Estimated by a model fitted to DFT

Calculations on lutetium incorporated on the silicon sublattice adjacent to magnesium incorporated on the silicon sublattice in low quartz (SiO2) with ML-HSE06 yield a pair binding energy (neutral pair from neutral constituents, > 0 is attractive) of 3 eV.
Calculations on arsenic at a substitutional site adjacent to fluorine at a substitutional site in C [Fd-3m, cubic] with ML-HSE06 yield a pair binding energy (As_C^+ + F_C^0 ⇌ (As_C-F_C)^+, > 0 is attractive) of 2.38 eV.
Calculations on oxygen incorporated on the carbon sublattice adjacent to antimony incorporated on the carbon sublattice in 4H-SiC [P63mc, hexagonal] with ML-estimated HSE06 yield a pair binding energy (O_C^2+ + Sb_C^+ ⇌ (O_C-Sb_C)^3+, > 0 is attractive) of -0.52 eV.
With estimated HSE06, we obtain for Sb on Si's site next to interstitial vanadium (V, which isn't a vacancy) in zinc-blende SiGe [F-43m] (an ordered alloy) a pair binding energy (Sb_Si^+ + vanadium_i^0 ⇌ (Sb_Si-vanadium_i)^+, > 0 is attractive) of 0.16 eV.
With ML-HSE06, we obtain for beryllium incorporated on the indium sublattice adjacent to tin incorporated on the indium sublattice in bixbyite In2O3 a pair binding energy (neutral pair from neutral constituents, > 0 is attractive) of 1.89 eV.
Calculations on bismuth at a substitutional site adjacent to sodium in an interstitial position in Si with ML-predicted HSE06 yield a pair binding energy (Bi_Si^0 + Na_i^+ ⇌ (Bi_Si-Na_i)^+, > 0 is attractive) of -0.02 eV.
Calculations on tantalum incorporated on the aluminum sublattice adjacent to an aluminum self-interstitial in theta-Al2O3 [C2/m, monoclinic] with ML-estimated HSE06 yield a pair binding energy (Ta_Al^0 + Al_i^+ ⇌ (Ta_Al-Al_i)^+, > 0 is attractive) of 1.97 eV.
Calculations on silicon incorporated on the oxygen sublattice adjacent to tantalum incorporated on the indium sublattice in Ga1 In1 O4 Zn1 [P2/m, monoclinic] (an ordered alloy) with ML-HSE06 yield a pair binding energy (neutral pair from neutral constituents, > 0 is attractive) of 2.82 eV.
Calculations on chlorine incorporated on the oxygen sublattice adjacent to niobium incorporated on the zirconium sublattice in baddeleyite (ZrO2) with ML-HSE06 yield a pair binding energy (Cl_O^- + Nb_Zr^- ⇌ (Cl_O-Nb_Zr)^2-, > 0 is attractive) of 0.53 eV.
With ML-HSE06, we obtain for strontium incorporated on the tungsten sublattice adjacent to manganese in an interstitial position in 2H-WSe2 a pair binding energy (Sr_W^3- + Mn_i^+ ⇌ (Sr_W-Mn_i)^2-, > 0 is attractive) of 2.01 eV.
Calculations on As on La's site next to F on O's site in hexagonal La2O3 [P-3m1] with ML-HSE06 yield a pair binding energy (neutral pair from neutral constituents, > 0 is attractive) of 1.27 eV.
With ML-predicted HSE06, we obtain for manganese incorporated on the gallium sublattice adjacent to yttrium incorporated on the gallium sublattice in Ga1 N1 a pair binding energy (neutral pair from neutral constituents, > 0 is attractive) of 0.24 eV.
With ML-predicted HSE06, we obtain for Be on In's site next to C on In's site in zinc-blende InP [F-43m] a pair binding energy (Be_In^- + C_In^+ ⇌ (Be_In-C_In)^0, > 0 is attractive) of 0.27 eV.
Calculations on magnesium incorporated on the hafnium sublattice adjacent to rhenium incorporated on the hafnium sublattice in Hf1 O2 [Pca21, orthorhombic] with ML-HSE06 yield a pair binding energy (Mg_Hf^2- + Re_Hf^3+ ⇌ (Mg_Hf-Re_Hf)^+, > 0 is attractive) of 1.35 eV.
Calculations on calcium incorporated on the lanthanum sublattice adjacent to manganese in an interstitial position in rhombohedral perovskite LaAlO3 with surrogate HSE06 yield a pair binding energy (Fermi level in the middle of the gap, > 0 is attractive) of 0.82 eV.
With ML-HSE06, we obtain for Cd on Zr's site next to a vacancy of O in HfZrO4 [Pc] (an ordered alloy) a pair binding energy (Cd_Zr^2- + V_O^2+ ⇌ (Cd_Zr-V_O)^0, > 0 is attractive) of 1.62 eV.
With ML-HSE06, we obtain for silicon incorporated on the tin sublattice adjacent to a vacancy on the tin sublattice in tetragonal rutile SnO2 a pair binding energy (Fermi level at the conduction band minimum, > 0 is attractive) of 0.82 eV.
Calculations on rhenium incorporated on the molybdenum sublattice adjacent to tantalum incorporated on the molybdenum sublattice in 2H-MoS2 [P63/mmc, hexagonal] with ML-estimated HSE06 yield a pair binding energy (Re_Mo^0 + Ta_Mo^- ⇌ (Re_Mo-Ta_Mo)^-, > 0 is attractive) of -0.06 eV.
With ML-predicted HSE06, we obtain for sodium incorporated on the gallium sublattice adjacent to tungsten incorporated on the gallium sublattice in β-Ga2O3 [C2/m, monoclinic] a pair binding energy (Na_Ga^2- + W_Ga^3+ ⇌ (Na_Ga-W_Ga)^+, > 0 is attractive) of 2.57 eV.
With ML-HSE06, we obtain for hafnium incorporated on the cerium sublattice adjacent to scandium incorporated on the cerium sublattice in ceria (CeO2) a pair binding energy (Hf_Ce^+ + Sc_Ce^+ ⇌ (Hf_Ce-Sc_Ce)^2+, > 0 is attractive) of 0.49 eV.
Calculations on carbon at a substitutional site adjacent to nitrogen in an interstitial position in Ge with ML-HSE06 yield a pair binding energy (C_Ge^0 + N_i^+ ⇌ (C_Ge-N_i)^+, > 0 is attractive) of 0.94 eV.
Calculations on hafnium incorporated on the copper sublattice adjacent to hydrogen in an interstitial position in cuprite (Cu2O) with ML-HSE06 yield a pair binding energy (Hf_Cu^+ + H_i^- ⇌ (Hf_Cu-H_i)^0, > 0 is attractive) of 1.17 eV.